Values estimated by a neural network for possibly hypothetical materials (not calculations):

According to ML-r²SCAN, the (010) surface of Ba2TiCuNi4 (Pm) has a work function of 2.69 eV.

At the ML-r²SCAN level, a (112)-oriented surface of Al2TaLi (P4/mmm, no. 123) shows a work function of 4.01 eV.

According to ML-r²SCAN, a (11-20)-oriented surface of FeV2SrB2C (P3m1, no. 156) has a work function of 3.24 eV.

According to ML-r²SCAN, a (10-11)-oriented surface of AlLiB4 (P6/mmm, no. 191) has a work function of 3.79 eV.

At the ML-r²SCAN level, a (201)-oriented surface of SrEuF (P4/nmm, no. 129) shows a work function of 2.43 eV.

At the ML-r²SCAN+rVV10 level, a (112)-oriented surface of AgAc5Se4 (P4/mmm, no. 123) shows a work function of 2.40 eV.

At the ML-r²SCAN level, the (100) surface of ScTiCo4 (F-43m) shows a work function of 4.00 eV.

At the ML-r²SCAN+rVV10 level, a (001)-oriented surface of InYLa2O (P4/mmm, no. 123) shows a work function of 2.72 eV.

According to ML-r²SCAN+rVV10, a (0001)-oriented surface of PuNa6Se2 (P-3m1, no. 164) has a work function of 2.80 eV.

At the ML-r²SCAN level, a (121)-oriented surface of SnPt2Y2 (Immm, no. 71) shows a work function of 3.71 eV.

At the ML-r²SCAN level, a (10-11)-oriented surface of TiSrSb2 (P-3m1, no. 164) shows a work function of 3.46 eV.

At the ML-PBEsol level, a (013)-oriented surface of MnCuSc (Pnma, no. 62) shows a work function of 3.80 eV.

At the ML-r²SCAN level, a (110)-oriented surface of Zn5Al15Ti16 (P4/mmm, no. 123) shows a work function of 4.27 eV.

At the ML-r²SCAN level, a (103)-oriented surface of In4RhMg3 (I4/mmm, no. 139) shows a work function of 3.87 eV.

According to ML-r²SCAN, the (110) surface of Os2AlGe (P4mm) has a work function of 4.81 eV.

According to ML-r²SCAN, a (001)-oriented surface of Pt5MgGe (P4/mmm, no. 123) has a work function of 5.06 eV.

At the ML-r²SCAN level, a (112)-oriented surface of Ga5IrZr2 (P4/mmm, no. 123) shows a work function of 4.30 eV.

According to ML-r²SCAN, a (001)-oriented surface of Zr2BC (P222, no. 16) has a work function of 3.28 eV.

According to ML-r²SCAN, a (001)-oriented surface of NbTa2N3 (Immm, no. 71) has a work function of 2.94 eV.

According to ML-r²SCAN, a (110)-oriented surface of Co4Sr3Si4 (I-43m, no. 217) has a work function of 2.38 eV.

At the ML-r²SCAN level, a (010)-oriented surface of Sc3Sb2Te (Cmcm, no. 63) shows a work function of 3.88 eV.

According to ML-r²SCAN+rVV10, a (10-17)-oriented surface of SnY2S (R-3m, no. 166) has a work function of 3.73 eV.

At the ML-r²SCAN+rVV10 level, a (211)-oriented surface of AlLu3 (Pm-3m, no. 221) shows a work function of 3.41 eV.

According to ML-r²SCAN, a (001)-oriented surface of IrSn2Sr9Ba2 (C2/m, no. 12) has a work function of 2.47 eV.